Machine-learning estimates, not calculations

With estimated r2SCAN+rVV10, we obtain for a CaFe2O4-type SrIn$_2$O$_4$(100)/tetragonal InGaSb$_2$(100) [zincblende (110)] stack an ideal work of separation of 1.05 J/m^2.

With estimated r2SCAN+rVV10, we obtain for a cubic ScPt(110)/cubic HfW$_2$(110) stack an ideal work of separation of 3.61 J/m^2.

Calculations on a hexagonal Ti$_2$GaC(0001)/cubic KZnF$_3$(100) stack with estimated r2SCAN+rVV10 (remark: this method failed a lab check: work of separation) yield an ideal work of separation of 2.95 J/m^2.

Calculations on a rhombohedral BaSiF$_6$(10$\bar{1}$0)/tetragonal Ba$_3$SiO$_5$(001) stack with estimated r2SCAN+rVV10 yield an ideal work of separation of 0.79 J/m^2.

Calculations on an orthorhombic CuTe(001)/C15 NdMg$_2$(100) stack with estimated r2SCAN+rVV10 yield an ideal work of separation of 1.47 J/m^2.

With estimated r2SCAN+rVV10, we obtain for a β′-TaRu(101)/fcc Ni(111) stack an ideal work of separation of 4.91 J/m^2.

With estimated r2SCAN+rVV10, we obtain for a monoclinic NbSb$_2$(10$\bar{1}$)/tetragonal NbAs(001) stack an ideal work of separation of 2.58 J/m^2.

With estimated r2SCAN+rVV10, we obtain for a tetragonal TiAl$_3$(101)/bcc Nb(100) stack an ideal work of separation of 3.8 J/m^2.

With estimated r2SCAN+rVV10, we obtain for a cubic KBr(100)/cubic AlP(110) stack an ideal work of separation of 0.28 J/m^2.

Calculations on RuAl(110) on top of Si-terminated W$_5$Si$_3$(110) (W5Si3 structure) with estimated r2SCAN+rVV10 (remark: this method has passed no lab check, and failed one on pairs that react) yield an ideal work of separation of 3.93 J/m^2.

Calculations on a hexagonal TaSi$_2$(10$\bar{1}$0)/cubic InP(110) stack with estimated r2SCAN+rVV10 (remark: this method failed a lab check: work of separation) yield an ideal work of separation of 1.86 J/m^2.

Calculations on a cubic ZnAl$_2$O$_4$(110)/double perovskite Ca$_3$WO$_6$(010) stack with estimated r2SCAN+rVV10 yield an ideal work of separation of 1.92 J/m^2.